Estimates for ideal, clean interfaces

Formula  Method  Ideal work of separation (W_sep) [J/m²]
tetragonal Ti5Se4 (110) covered by cubic SrMg (110)  ML-predicted r²SCAN+rVV10  1.19